Machine-learning estimates, not calculations

Calculations on the Ti_C-Ni_i pair in 3C-SiC [F-43m] with ML-HSE06 yield a binding energy of the complex formed via Ti_C(0) + Ni_i(+1) → Ti_C–Ni_i(+1) of 0.76 eV.

With surrogate HSE06, we obtain for a single H interstitial and Be occupying one Al site side by side in sapphire (Al2O3) a binding energy (positive if they attract) (Be_Al(-1) + H_i(-1) → Be_Al–H_i(-2)) of -0.3 eV.

Calculations on Al on the Hf site paired with Li on the Hf site in polar orthorhombic HfO2 with ML-estimated HSE06 yield a charge-neutral pair binding energy of 1.37 eV.

Calculations on Cu on the Zn site paired with interstitial Ni in wurtzite ZnO with ML-HSE06 yield a binding energy in the neutral charge state of 0.97 eV.

With ML-predicted HSE06, we obtain for the O_N-Sr_Al pair in wurtzite AlN an energy gain upon O_N(+1) + Sr_Al(+1) → O_N–Sr_Al(+2) of 0.56 eV.

Calculations on sulfur on the nitrogen site paired with tungsten in place of one gallium atom in wurtzite GaN with ML-estimated HSE06 yield a fixed-charge binding energy for S_N(+1) + W_Ga(0) → S_N–W_Ga(+1) of 0.41 eV.

Calculations on one Li atom in an interstitial position directly beside a single Mn atom replacing Ga in zinc-blende GaAs [F-43m] with surrogate HSE06 yield a binding energy evaluated at the conduction band's bottom of 0.45 eV.

Calculations on Zr occupying one La site adjacent to one Li atom in place of a host La atom in A-type La2O3 with ML-HSE06 yield a charge-conserving binding energy for Li_La(-2) + Zr_La(+1) → Li_La–Zr_La(-1) of 0.54 eV.

Calculations on a single Sc atom replacing Si as a nearest neighbour of the Ga-on-Si substitution in beta-Si3N4 [P63/m] with surrogate HSE06 yield a binding energy in the neutral charge state of 0.37 eV.

With ML-predicted HSE06, we obtain for a nearest-neighbor pair of Si replacing a Ga atom and a Mo atom occupying an In site in In0.5Ga0.5As, with In and Ga in alternate (001) planes (the real alloy is mostly random) an energy gain upon Mo_In(0) + Si_Ga(+1) → Mo_In–Si_Ga(+1) of -0.04 eV.

Calculations on a chlorine interstitial beside a Ca_C substitution in C [Fd-3m] with ML-predicted HSE06 yield a binding energy for E_F pinned at mid-gap of 4.07 eV.

With surrogate HSE06, we obtain for Y on the In sublattice and one Si atom in place of a host In atom on neighbouring sites in bixbyite In2O3 a binding energy evaluated at the conduction band's bottom of 0.19 eV.

Calculations on substitutional Re on the Cd site and the Te vacancy on neighbouring sites in zinc-blende CdTe with ML-HSE06 yield a binding energy (positive if they attract) (Re_Cd(+1) + v_Te(+2) → Re_Cd–v_Te(+3)) of -0.6 eV.

With ML-predicted HSE06, we obtain for Ca in place of one Zr atom paired with a Si atom occupying an O site in baddeleyite (ZrO2) a binding energy (attraction positive) for Ca_Zr(-2) + Si_O(+6) → Ca_Zr–Si_O(+4) of 3.13 eV.

Calculations on the In monovacancy next to the O-on-P substitution in zinc-blende InP [F-43m] with ML-predicted HSE06 yield an equilibrium binding energy at mid-gap of 1.75 eV.

With surrogate HSE06, we obtain for C occupying one O site and the Na_Sn substitutional defect on neighbouring sites in rutile SnO2 [P42/mnm] a binding energy evaluated at mid-gap of 6.42 eV.

Calculations on the nearest-neighbour configuration of Y on the Hf sublattice and one Na atom in place of a host Hf atom in HfZrO4 [Pc] (an ordered alloy) with surrogate HSE06 yield a reaction energy gain for Na_Hf(-1) + Y_Hf(-1) → Na_Hf–Y_Hf(-2) of 0.08 eV.

With surrogate HSE06, we obtain for the Fe_Ti-Zn_Ti pair in anatase TiO2 a reaction energy gain for Fe_Ti(0) + Zn_Ti(0) → Fe_Ti–Zn_Ti(0) of 0.48 eV.

Calculations on a complex of Sn at the Ga position and interstitial vanadium in β-Ga2O3 with ML-HSE06 yield a binding energy (positive if they attract) (between neutral defects) of 0.07 eV.

With ML-predicted HSE06, we obtain for substitutional N on the Ge sublattice next to Zn at a Ge site in diamond-cubic Ge [Fd-3m] a binding energy of the neutral pair of 1.72 eV.

Calculations on the F_S-Hf_Mo complex in 2H-MoS2 with ML-estimated HSE06 yield a complex binding energy with E_F at the conduction band's bottom of 0.7 eV.

With ML-estimated HSE06, we obtain for Zr in place of one W atom paired with interstitial Cu in 2H-WS2 [P63/mmc] a reaction energy gain for Zr_W(-1) + Cu_i(+1) → Zr_W–Cu_i(0) of 0.84 eV.

Calculations on Fe substituting for B in the first coordination shell of the B_i defect in hexagonal BN with ML-estimated HSE06 yield a pair binding energy (Fe_B(0) + B_i(+2) → Fe_B–B_i(+2)) of 1.85 eV.

With ML-estimated HSE06, we obtain for La occupying one Si site as a nearest neighbour of a single Zn atom replacing Si in sinoite (Si2N2O) a binding energy of the pair in charge state -2 of 0.1 eV.

Calculations on a complex of the Zr_Si substitutional defect and a single Br atom replacing O at nearest-neighbour separation in alpha-quartz SiO2 [P3221] with ML-estimated HSE06 yield a binding energy (positive if they attract) (Br_O(-1) + Zr_Si(0) → Br_O–Zr_Si(-1)) of 0.86 eV.

Calculations on F on Te's site next to interstitial Zn in zinc-blende ZnTe with estimated HSE06 yield a binding energy of the -1 complex of 1.17 eV.

With estimated HSE06, we obtain for substitutional Zn on the Si site immediately neighbouring Re on the Hf sublattice in hafnon, HfSiO4 a binding energy (positive if they attract) (Fermi level at mid-gap) of 1.08 eV.

Calculations on the first-neighbour pair formed by the As-on-Zn substitution and La substituting for Zn in zinc-blende ZnS [F-43m] with ML-estimated HSE06 yield a binding energy in the neutral charge state of 1.95 eV.

With ML-predicted HSE06, we obtain for the Zn_Sn substitutional defect directly beside substitutional Ge on the Sn site in litharge-type SnO a binding energy (positive if they attract) (Fermi level at mid-gap) of 0.06 eV.

Calculations on a Ti atom occupying a W site next to interstitial Cr in bulk 2H-WSe2 with surrogate HSE06 yield a binding energy (positive if they attract) (between neutral defects) of 3.27 eV.

With ML-HSE06, we obtain for substitutional P on the Sc site in the first coordination shell of S at a site normally held by O in cubic Sc2O3 [Ia-3] a complex binding energy, P_Sc(-2) + S_O(0) → P_Sc–S_O(-2) of 1.51 eV.

With ML-predicted HSE06, we obtain for a nearest-neighbor pair of interstitial Li and interstitial F in SiGe, ordered as zinc blende (the real alloy is random) a stabilization energy of the pair in F_i(+1) + Li_i(+1) → F_i–Li_i(+2) of -0.04 eV.